Estimates, from a fitted model

Columns: ML-estimated band gap energy [electron-volts]; ML-estimated total thermal conductivity [W/(cm K)]; ML-estimated formation energy [eV/atom]; ML-estimated bulk modulus [GPa]; ML-estimated melting point [K]
Ag$_3$NdSe$_3$ | 1.2, 0.0049, -0.86, 55, 1300
TeReS$_{4}$ | 1.0, 0.038, -0.28, 34, 990
Nb$_{0.08}$Ti$_{0.92}$TlS$_2$ | 1.0, 0.017, -1.12, 43, 1200
In$_{0.9}$Ga$_{0.1}$Sb | 0.24, 0.057, -0.15, 48, 800
In$_{0.8}$Ga$_{0.4}$As$_{0.6}$P$_{0.2}$ | 0.66, 0.020, -0.25, 58, 940
LiZn2FeO4 | 2.6, 0.068, -1.85, 130, 1600
B$_5$BrNdS$_{11}$ | 2.7, 0.019, -0.80, 24, 890
FeK$_6$Se$_4$ | 1.8, 0.012, -1.20, 21, 1100
K5NbO5 | 3.7, 0.015, -2.18, 41, 1200
CdNa$_2$Se$_6$Sn$_2$ | 2.1, 0.009, -0.70, 21, 830
Al$_4$As$_3$S$_{10}$ | 2.5, 0.017, -0.79, 23, 880
ZnTe0.05Se0.95 | 2.5, 0.08, -0.85, 63, 1700
HfS$_8$W$_2$ | 1.7, 0.022, -0.75, 25, 1100
LaGd3S6 [P21/m] | 2.2, 0.013, -2.37, 76, 1900
K2Cd3O4 | 2.4, 0.034, -1.37, 64, 1300
Cd$_{0.74}$Mn$_{0.26}$CuS$_2$O$_6$ | 2.9, 0.022, -1.37, 50, 860
SnAuCl7 | 2.1, 0.012, -0.70, 11, 400
Eu3HoRhO6 [R-3c] | 1.4, 0.022, -3.05, 130, 2000
Al$_{0.14}$Ga$_{0.86}$As [F$\bar{4}$3m] | 1.6, 0.12, -0.45, 75, 1400
Al$_{1.99}$V$_{0.01}$O$_3$ | 5.3, 0.23, -3.46, 240, 2200
CsPbBr$_{2.34}$Cl$_{0.66}$ | 2.5, 0.0029, -1.47, 16, 790
Na$_2$In$_{1.7}$B$_{0.3}$SiS$_6$ [Cc] | 3.3, 0.011, -0.99, 26, 1000
Li$_{0.95}$Zn$_{0.06}$Ge$_{1.94}$Ga$_{0.05}$N$_3$ | 3.8, 0.18, -0.50, 140, 1600
AsO$_{12}$Pb$_3$V$_3$ | 2.7, 0.012, -1.96, 56, 1200